Machine-learning estimates, not calculations

formula & functional & remark & W$_{sep}$ [J m-2] \\
\hline
P42/mnm RuO2(101) on I4/mcm TlInTe2(110) & surrogate r2SCAN+rVV10 & this method failed a lab check: work of separation & 0.95 \\
Fm-3m Th(110) on Pm-3m ThRh3(111) & surrogate r2SCAN+rVV10 & - & 3.81 \\
PtIn$_2$ (111)/ZrB$_{12}$ (111) interface & surrogate r2SCAN+rVV10 & - & 2.09 \\
Pm-3m ThRh3(100) on Pmn21 Cu2CdSiSe4(010) & surrogate r2SCAN+rVV10 & this method failed a lab check: work of separation & 2.33 \\